Please note that all values here are machine-learned estimates of the indicated method's results, not actual calculations or measurements. Some random noise has been added.

In the ML-HSE06 description of interstitial Ag with a single Sr atom replacing Cu as its nearest neighbour in cuprite Cu2O, the binding energy (cost of moving the two defects far apart, all species neutral) is about 1.02 eV.
If ML-HSE06 is used for a single C interstitial adjacent to the Re-on-Si substitution in 3C-SiC, the resulting association energy (energy released on pairing, with all species neutral) is 1.94 eV.
We report the ML-r2SCAN relaxed work of separation for X2 oxyorthosilicate-type Y2SiO5(001) covered first with 4.1 B atoms per square nanometre and then with Co(0001) (remark: not checked against measurements) as 1.4 J/m2.
The value we adopt for the ML-HSE06 total binding energy (energy released on assembling the neutral cluster from isolated neutral defects) of a dopant-vacancy complex of composition Bi3PV in germanium is 6.4 eV.
Evaluating the interfacial work of separation (both surfaces relaxed, impurity retained by the one that binds it more strongly) for the Cu3Au(111)/TiO2(110) (rutile structure) boundary decorated with 12.5 atoms of S per square nanometre (remark: this method failed a lab check: a work of adhesion's change between two substrates) with ML-r2SCAN+rVV10 gives 0.56 J/m2.
The ML-r2SCAN segregation energy per dopant atom for a single S atom replacing Si at the boundary between Si(111) and a film of Pt2Ga3 (remark: an idealized interface) is about -1.4 eV.
The ML-HSE06 data give the binding energy (energy released when two neutral defects form a neutral pair) for Cl at an interstitial site taken up by an empty W lattice site in WSe2 (P63/mmc) as about 0.74 eV.
ML-HSE06 | Cd substituting for Ga in the first coordination shell of Mg at a site normally held by In in In0.5Ga0.5As, with In and Ga in alternate (001) planes (the real alloy is mostly random) | defect-pair binding energy (all species neutral, positive for attraction) | 0.29 eV
ML-r2SCAN | Ge at a site normally held by Si in the interfacial region of Rh/Si(001) (remark: an idealized interface) | segregation energy (negative when the best interface site is more stable than a site inside the semiconductor) | about -0.2 eV
With the ML-HSE06 functional, the neutral-state binding energy for one Ag atom in an interstitial position directly beside Nb on the Si sublattice in SiGe, ordered as zinc blende (the real alloy is random) works out to 1.97 eV.
Based on ML-HSE06, the pairing energy (isolated neutral defects minus neutral pair, positive if bound) for bulk hexagonal BN containing Ag at a site normally held by B and one O atom in an interstitial position as nearest neighbours is estimated at 1.7 eV.
The ML-HSE06 value of the defect-defect binding energy for one W atom in an interstitial position as a nearest neighbour of Zn at an interstitial site in GaN (P63mc) (remark: all defects neutral) is 1.78 eV.
Applied to a single Ag interstitial at the plane of contact between Yb (fcc) and Si(001) (remark: an idealized interface), ML-r2SCAN gives the segregation energy (minimum dopant energy over interface sites minus its energy within the semiconductor) as about -3.6 eV.
